Q: What does ML-r2SCAN give for cubic lanthanum diarsenide (LaAs2) (P4332)?
A: The K/G is 2.00.

Task: estimate the ML-r2SCAN+rVV10 result for triclinic Au3Sb2Te2 (P-1).
Answer: K/G 3.14

Task: estimate the ML-r2SCAN+rVV10 result for tetragonal Nb2WSe2Te4 (P4mm).
Answer: K/G 1.49

Q: What does ML-r2SCAN give for CaMnAl11 (C2/m)?
A: The K/G is 1.75.

Q: What does ML-r2SCAN+rVV10 give for Bi3InS6 (Cmc21)?
A: The K/G is 3.16.

Q: What does ML-r2SCAN give for rhombohedral YIn7Ni4Pd36 (R-3m)?
A: The K/G is 3.25.

Task: estimate the ML-r2SCAN result for trigonal ScNiCuIn (P-3m1).
Answer: K/G 2.51

Q: What does ML-r2SCAN give for orthorhombic Mn3Cr5Ge6Pt6 (Pmm2)?
A: The K/G is 2.57.